CuCoAuSe3 in P4/nmm was studied in ML-r²SCAN, where its bare plasma frequency ω<sub>pl</sub> equals 2.5 eV.

Sr8Hf2Ru3W3Au3 in Pm was studied in ML-r²SCAN, where its bare plasma frequency ω<sub>pl</sub> equals 2.1 eV.

Sr<sub>2</sub>YZn<sub>2</sub> in C2/m was studied in ML-r²SCAN, where its bare plasma frequency ω<sub>pl</sub> equals 2.2 eV.

Within ML-r²SCAN, ordered Mg<sub>0.5</sub>Zn<sub>2.5</sub>Sc<sub>4</sub> in I-4 is found to have a bare plasma frequency ω<sub>pl</sub> of 1.6 eV.

Within ML-r²SCAN, Sc<sub>4</sub>Ti<sub>3</sub>V<sub>2</sub>W in Pma2 is found to have a bare plasma frequency ω<sub>pl</sub> of 1.8 eV.

Within ML-r²SCAN, PrCdGa in P-62m is found to have a bare plasma frequency ω<sub>pl</sub> of 1.3 eV.

Within ML-r²SCAN, YZrSc<sub>3</sub>Ga<sub>2</sub>Ru<sub>3</sub> in Pm-3m is found to have a bare plasma frequency ω<sub>pl</sub> of 3.9 eV.

Within ML-r²SCAN, YMgGaSn in Pmmm is found to have a bare plasma frequency ω<sub>pl</sub> of 6.1 eV.

Within ML-r²SCAN, Ti<sub>5</sub>RuSb<sub>3</sub> in P6<sub>3</sub>/mcm is found to have a bare plasma frequency ω<sub>pl</sub> of 2.4 eV.

Cu2Cr6O15 in P-1 was studied in ML-r2SCAN+U, where its bare plasma frequency ω<sub>pl</sub> equals 0.7 eV.

MoNi in P4/mmm was studied in ML-r2SCAN, from the Fermi surface, where its directionally averaged Drude plasma energy equals 6.5 eV.

Within ML-r2SCAN, from the Fermi surface, LiBi<sub>2</sub>Te<sub>4</sub> in C222<sub>1</sub> is found to have a directionally averaged Drude plasma energy of 2.8 eV.

C14 TaV<sub>2</sub> was studied in ML-r²SCAN, where its bare plasma frequency ω<sub>pl</sub> equals 2.6 eV.

Within ML-r²SCAN, TiPdAg<sub>2</sub> in P2/m is found to have a bare plasma frequency ω<sub>pl</sub> of 3.7 eV.

CrRhPt<sub>14</sub> in P4/mmm was studied in ML-r²SCAN, where its bare plasma frequency ω<sub>pl</sub> equals 5.9 eV.

Within ML-r²SCAN, WAg<sub>5</sub> in P-62m is found to have a bare plasma frequency ω<sub>pl</sub> of 5.1 eV.